Machine-learning estimates, not calculations

We ran ML-predicted HSE06 on the Sn–F complex (Sn(La)–F(i)) in hexagonal lanthanum oxide in P-3m1 and found that its binding energy of the complex for Sn(La)^-3 + F(i)^-1 -> (Sn(La)–F(i))^-4 (energy cost of separating the pair) is 0 eV. When the complex formed by substitutional Mn on the C site and a C-on-Si antisite in 4H-silicon carbide is calculated with surrogate HSE06, the binding energy of the complex for C(Si)^0 + Mn(C)^+2 -> (C(Si)–Mn(C))^+2 (energy cost of separating the pair) is 2.29 eV. When the Sr–Zn complex (Sr(In)–Zn(Ga)) in CuAu-I ordered In0.5Ga0.5As (ordered alloy) is calculated with surrogate HSE06, the binding energy of the complex for Sr(In)^-1 + Zn(Ga)^-1 + h⁺ -> (Sr(In)–Zn(Ga))^-1 (energy cost of separating the pair) is -0.07 eV. When Sr on Hf's site next to Te on O's site in monoclinic HfO2 in P21/c is calculated with ML-predicted HSE06, the binding energy of the complex for Sr(Hf)^-2 + Te(O)^+4 -> (Sr(Hf)–Te(O))^+2 (energy cost of separating the pair) is 3.08 eV. We ran ML-predicted HSE06 on the Se–Cr complex (Se(Si)–Cr(i)) in silicon and found that its binding energy of the complex for Se(Si)^0 + Cr(i)^0 -> (Se(Si)–Cr(i))^0 (energy cost of separating the pair) is 0.98 eV. When the B–Sb complex (B(Al)–Sb(Al)) in alpha-alumina is calculated with ML-HSE06, the binding energy of the complex for Fermi level at the conduction band minimum (energy cost of separating the pair) is 0.79 eV. When the Ba–K complex (Ba(Ga)–K(i)) in gallium nitride is calculated with estimated HSE06, the binding energy of the complex for Ba(Ga)^0 + K(i)^+1 -> (Ba(Ga)–K(i))^+1 (energy cost of separating the pair) is 0.4 eV. When Ba on Ga's site next to Sc on Ga's site in zinc-blende GaAs in F-43m is calculated with ML-HSE06, the binding energy of the complex for Fermi level at the valence band maximum (energy cost of separating the pair) is 0.12 eV.